Y2CuTaS4 [I-42m], at 300 K | ML-r²SCAN | κ_lat without phonon-isotope scattering: 1.72 W/mK
Ga5O9S3Sc3 [I-42d, no. 122], evaluated at temperature T = 300 K | ML-r²SCAN | κ_lat without phonon-isotope scattering: 6.9 W/mK
AlK2NaSb2 [Ibam, no. 72], evaluated at temperature T = 300 K | ML-r²SCAN+rVV10 | κ_lat without phonon-isotope scattering: 2.01 W/mK
Br2Hg [R-3m, no. 166], temperature: 300 | ML-r²SCAN+rVV10 | average lattice thermal conductivity κ_L at room temperature without isotope scattering (Boltzmann transport equation, r2SCAN): 0.65 W/mK
Ag8CaO8S4SiTe [P-1, no. 2], temperature: 300 | ML-r²SCAN | average lattice thermal conductivity κ_L at room temperature without isotope scattering (Boltzmann transport equation, r2SCAN): 0.46 W/mK
Al2FeO6Tl [P2_1/c, no. 14], evaluated at temperature T = 300 K | ML-r²SCAN+U | κ_lat without phonon-isotope scattering: 4.7 W/mK
La3NpO8 [Cmcm, no. 63], evaluated at temperature T = 300 K | ML-r²SCAN | κ_lat without phonon-isotope scattering: 4.1 W/mK
AlCoGaSe4 [Pna2_1, no. 33], evaluated at temperature T = 300 K | ML-r²SCAN+rVV10 | κ_lat without phonon-isotope scattering: 8.0 W/mK
Bi2MoO6 [P212121], at 300 K | ML-r²SCAN | κ_lat without phonon-isotope scattering: 1.23 W/mK
CaO3Zn2 [P3m1, no. 156], temperature: 300 | ML-r²SCAN | average lattice thermal conductivity κ_L at room temperature without isotope scattering (Boltzmann transport equation, r2SCAN): 13.8 W/mK
FeGe(YO3)2 [P-1], at 300 K | ML-r²SCAN+U | κ_lat without phonon-isotope scattering: 5.1 W/mK
NbO6RbU [P2_1/c, no. 14] | ML-r²SCAN | average lattice thermal conductivity κ_L at room temperature without isotope scattering (Boltzmann transport equation, r2SCAN): 1.00 W/mK